Estimates from a network trained on simulations for known or invented materials.

According to ML-r2SCAN, VTiTa₂Ba₄S₁₂(0 1 0) surface (Pca2₁, #29) has an ionization energy of 4.51 eV. According to ML-r²SCAN+U, GaYO₃ (P3̄m1, #164) has a hole mass of 2.36 m₀. At the ML-r²SCAN+rVV10 level, hexagonal BN (0001) grown on BaO (100) (remark: this method failed a lab check) shows an interface separation energy of 0.34 J m-2. At the ML-r²SCAN+rVV10 level, W-Ca-Ti-Li-O glass (cation ratio W:Ca:Ti:Li = 30:28:25:17) (remark: a learned potential made the glass) shows a Young's modulus of 64 GPa. At the ML-r²SCAN+rVV10 level, Rb2Rh3Se6 (C2/m) shows an estimated band gap of 0.00 eV. According to ML-r²SCAN+rVV10, the (101) surface of AuSn3 (I-42m) has a WF of 4.35 eV. According to ML-r2SCAN, amorphous SiO₂/HfO₂ with a mixed-oxide dipole layer (75% Sn, 25% V) (remark: a learned potential made the glass; this method failed a lab check; the HfO2 is largely crystalline) has a threshold-voltage change (ΔVTH) of -0.080 V. At the ML-r2SCAN level, VThSe3 (Pnma) shows a modulus of elasticity in shear of 38.1 GPa. At the ML-r²SCAN+rVV10 level, 1L-PbI₂ contacted by Bi (0001) shows an unrelaxed work of separation W_sep of 0.21 J m-2. At the ML-r2SCAN level, Al-Sc-Si-Sr-O glass (cation ratio Al:Sc:Si:Sr = 46:25:25:4) (remark: a learned potential made the glass) shows a formation energy per atom of -3.23 eV/atom. At the ML-r²SCAN+rVV10 level, amorphous Fe90Pb10 oxide (remark: a learned potential made the glass) shows a Young's modulus of 84 GPa. According to ML-r2SCAN, Y₂Ba₂S₅ (Pmc2₁, #26) has an ion-clamped dielectric constant of 5.41. According to ML-r2SCAN, Mg2Si5O12 (Pmma) has a hole mass of 5.9 m₀. At the ML-r²SCAN+rVV10 level, ZrSiS₄(0 0 1) surface (I4₁/amd, #141) shows an ionization energy of 6.62 eV. According to ML-r2SCAN, amorphous SiO₂/HfO₂ with a mixed-oxide dipole layer (50% Al, 50% Ga) (remark: a learned potential made the glass; this method failed a lab check; the HfO2 is largely crystalline) has a threshold-voltage change (ΔVTH) of 0.166 V. At the ML-r2SCAN level, largely disordered La₃Mo on an amorphous HfSiO₄ substrate (remark: a learned potential made the glass; this method failed a lab check) shows an effective gate work function φm,eff of 3.60 eV. At the ML-r2SCAN level, the (11-3) surface of Y4GaN5 (P21/c) shows a surface energy of 1.21 J m-2. According to ML-r2SCAN, Os₂SrB₂(2 1 1) surface (Fddd, #70) has a surface energy of 1.66 J m-2. According to ML-r2SCAN, Na3Li2Al15Ge5Sb10 (P1) has a r2SCAN electronic dielectric constant of 11.6. According to ML-HSE06+SOC, a Ga₀.₇₅In₀.₂₅As/In₀.₁₂₅Al₀.₅₆₂₅Ga₀.₃₁₂₅P heterostructure, pseudomorphic on GaAs(001) (remark: this method failed a lab check) has a ΔEc (second layer relative to the first layer) of 0.19 eV. According to an ML model of the study of a defect (r²SCAN, against HSE06's band edges), nitrogen incorporated on the silicon sublattice (N_Si) in silicon carbide (F4̄3m, #216) (remark: further charges may be stable) has a defect formation energy (DFE) with EF at the center of the band gap, under defect-favoring growth conditions of 6.22 eV. At the ML-PBEsol level, AlSc₂Ge₂ (Immm, #71) shows a resistivity ρ at 300 K of 24.3 μΩ-cm. According to ML-r2SCAN, the W–Mg antisite pair in MgWF₅ (C2/c, #15) (charge: 0) has a formation energy of a close antisite pair of 1.31 eV. According to ML-r²SCAN+rVV10, the CaF₂ (110)/Cd (0001) interface (remark: this method failed a lab check) has a work of interfacial separation per unit area of 0.41 J m-2. At the ML-r²SCAN+rVV10 with HSE06 band edges level, KErS₂ (101̄4)/BaAu₂P₄ (001) (remark: 4f levels left out) shows a ΔEv (film relative to the substrate) of -1.39 eV. According to ML-r2SCAN, Si-Al-Mg-La-O glass (cation ratio Si:Al:Mg:La = 32:28:25:15) (remark: a learned potential made the glass) has a formation energy per atom of -3.13 eV/atom. According to ML-r²SCAN+rVV10, germanium-silicon-antimony-selenium glass (13 at.% Ge, 41 at.% Si, 13 at.% Sb and 33 at.% Se) (remark: a learned potential made the glass) has a formation energy per atom of -0.05 eV/atom. According to ML-r2SCAN, Ge and Co on each other's sites in Co21Ge2B6 (Fm-3m) (charge: 0) has a formation energy of a close antisite pair of 0.81 eV. According to ML-r2SCAN, C2H4B2O2 (C2/c) (at 300 K) has a lattice thermal conductivity κl in the absence of isotopic disorder of 4.6 W m-1 K-1. According to ML-r²SCAN+D4, Nb₂NS₂(0001) surface (R3̄m, #166) has a surface energy of 0.12 J m-2. According to ML-r2SCAN, the Nb₆C₅/Ga₂AsSb (001) contact has an interfacial energy γ of 1.20 J m-2. According to ML-HSE06+SOC, a ZnO/Mg₀.₂₅Cd₀.₁₂₅Zn₀.₆₂₅O heterostructure, pseudomorphic on GaN(0001) (remark: this method failed a lab check) has a ΔEv (first layer relative to the second layer) of 0.19 eV.